Predictions of a model fitted to DFT

Crystal & Space group & System & Method & Remark & Result \\
\hline
ZnO/In0.1875Al0.5Ga0.3125N on Al0.1875Ga0.8125N(0001) & - & - & ML-HSE06 with spin–orbit coupling & this method failed a lab check & valence-band offset (first layer minus the second layer) 0.2 eV \\
Fm-3m YB12(110) on P-4m2 InGaP2(112) [zincblende (110)], fit 2 & - & - & ML-r2SCAN+rVV10 with HSE06 band edges & this method failed a lab check & electron injection barrier 0.8 eV \\
La/CdZnTe$_{2}$(110) stack & - & - & ML-r2SCAN meta-GGA & - & interfacial energy per unit area (γ$_{int}$) -3.4 J/m^2 \\
amorphous Ge92Sr8 oxide & - & - & ML-r2SCAN meta-GGA & a learned potential made the glass & estimated energy gap including band tails 3.5 eV \\
silicon boron sodium oxide glass (Si$_{0.57}$B$_{0.38}$Na$_{0.05}$O$_{1.735}$) & - & - & ML-r2SCAN+rVV10 & a learned potential made the glass & elastic modulus 45 GPa \\
PbCu$_{2}$Te$_{3}$ & P$\bar{3}$m1, no. 164 & (10$\bar{1}$2) surface & ML-RPBE & - & DFT-RPBE adsorption energy E$_{ads}$ of O 1.5 eV \\
Ge$_{3}$P$_{4}$ & P$\bar{4}$3m, no. 215 & - & ML-r2SCAN meta-GGA & - & effective mass (holes) 0.4 m_0 \\
Er$_{3}$Si$_{5}$/6H-SiC(0001) stack & - & - & ML-r2SCAN with HSE06 band edges & this method failed a lab check; 4f levels left out & electron injection barrier 1.0 eV \\
Ni$_{7}$CoSb$_{8}$ & Fm$\bar{3}$m, no. 225 & (331) surface & an ML model of the study of adsorption in HSE06 (starting from r2SCAN's structures) & - & hydrogen adsorption energy calculated with the HSE06 hybrid functional -0.2 eV \\
Pt & Fm$\bar{3}$m, no. 225 & dilute Cr solute & ML-r2SCAN meta-GGA & - & solution energy relative to the elemental solute -1.5 eV \\
Bi$_{3}$Ga/amorphous ZrO$_{2}$ & - & - & ML-r2SCAN meta-GGA & a learned potential made the glass & rigid work of separation 0.4 J/m^2 \\
Sc$_{2}$RbCsO$_{4}$ & Pc, no. 7 & - & ML-r2SCAN+rVV10 & - & estimated band-gap energy 4.1 eV \\
aluminum germanium yttrium oxide glass (Al$_{0.44}$Ge$_{0.42}$Y$_{0.14}$O$_{1.71}$) & - & - & ML-r2SCAN meta-GGA & a learned potential made the glass & formation energy per atom -2.8 eV/atom \\
R$\bar{3}$m PdCoO$_{2}$(0001)/I4$_{1}$/a CaMoO$_{4}$(001) interface & - & - & ML-r2SCAN+rVV10 & this method failed a lab check & interfacial work of separation 1.8 J/m^2 \\
N$_{6}$H$_{24}$Zn$_{6}$RhF$_{21}$ & R$\bar{3}$, no. 148 & - & ML-evGW0 & - & estimated band-gap energy 7.1 eV \\
GaEr$_{3}$S$_{6}$ & Cmc2$_{1}$, no. 36 & - & ML-r2SCAN+rVV10 & - & static dielectric constant κ 13 \\